Approximate values: calculated results with some random noise added.

According to approximate r²SCAN, the interface segregation energy E_seg with respect to bulk Si for Pb in place of Ge or Si at the interface of Si0.75Ge0.25 on Si(110) (0.6×10¹⁴ per cm²) (remark: the alloy is an ordered stand-in) equals 0.0 eV.
The segregation energy from bulk Si₀.₇₅Ge₀.₂₅ obtained with approximate r²SCAN for As substituting for Ge or Si at the Si/Si₀.₇₅Ge₀.₂₅(001) interface (1.66×10¹⁴ cm⁻²) (remark: the alloy is an ordered stand-in) is about -0.08 eV.
For the segregation energy from bulk Si₀.₇₅Ge₀.₂₅ for Ga in place of Ge or Si at the interface of Si on Si0.75Ge0.25(001) (0.83×10¹⁴ per cm²) (remark: the alloy is an ordered stand-in), the approximate r²SCAN value is 0.02 eV.
Checked the approximate r²SCAN segregation energy from bulk GaN for Mn in place of Al or Ga at the interface of Al0.25Ga0.75N on GaN(0001) (2.85×10¹⁴ per cm²) and got about 0.04 eV.
Property: segregation energy from bulk Si₀.₅Ge₀.₅; system: Mg in place of Ge or Si at the interface of Si0.5Ge0.5 on Si(001) (1.69×10¹⁴ per cm²) (remark: the alloy is an ordered stand-in); approximate r²SCAN value: 0.03 eV.
System: S incorporated on the As sublattice at the Al₀.₂₅Ga₀.₇₅As-on-GaAs(001) interface (0.78×10¹⁴ cm⁻²); functional: approximate r²SCAN; segregation energy from bulk GaAs: about 0.0 eV.
In the case of sulfur substituted for arsenic or phosphorus at the interface between In₀.₅Ga₀.₅P and the GaAs(001) substrate (1.56×10¹⁴ cm⁻²), the segregation energy from bulk GaAs from approximate HSE is -0.2 eV.
